Neural-network predictions for materials that may not exist (not simulated directly)

Formula, Space group, Functional, Result
Br₈K₃MgTl₃, P4̄m2, ML-r2SCAN, clamped-ion permittivity ε∞ computed with the r2SCAN functional 3.30
AlCe₃FeS₇, P6₃, ML-r2SCAN, clamped-ion permittivity ε∞ computed with the r2SCAN functional 6.79
ordered Sn₀.₀₆₂₅Si₀.₉₃₇₅O₂, I4̄, ML-r2SCAN, clamped-ion permittivity ε∞ computed with the r2SCAN functional 2.20
In₄S₆Se₂Ti, R3m, ML-r2SCAN+rVV10 and HSE06, ion-clamped dielectric constant 7.88
CuMg₂O₈P₂, C2/m, ML-HSE06, ion-clamped dielectric constant 2.73
GaO₅ScZr, P1, ML-r2SCAN, clamped-ion permittivity ε∞ computed with the r2SCAN functional 4.21
MgO₁₄V₄Zn₃, Imm2, "ML-HSE06, on the structure from r2SCAN+U", ion-clamped dielectric constant 3.79
Mn₂Nd₂O₇, Cmc2₁, ML-r2SCAN+U and HSE06, ion-clamped dielectric constant 6.08
BeNa₂O₂, C2/m, ML-r2SCANh, ion-clamped dielectric constant 2.41
O₄PbSn, I4̄, ML-r2SCAN and HSE06, ion-clamped dielectric constant 3.12
NiTb2O6·4H2O, C2/c, ML-HSE06, ion-clamped dielectric constant 3.08
Ba₃O₂₆Si₄Ta₆, P6̄2m, ML-HSE06, ion-clamped dielectric constant 3.65